ML-r2SCAN+rVV10 gives Mo(110) on top of Al-terminated Ti2AlC(0001) a metal–substrate distance of 2.2 Å.
ML-r2SCAN+rVV10 predicts that Na(110) on top of Ta3N5(011) has a metal–substrate distance of 1.2 Å.
ML-r2SCAN+rVV10 predicts that CoAl(110) on MoN(10−10) (δ-MoN structure) has a metal–substrate distance of 1.6 Å.
ML-r2SCAN+rVV10 gives K(110) on BP(110) (zinc blende structure) a metal–substrate distance of 2.3 Å.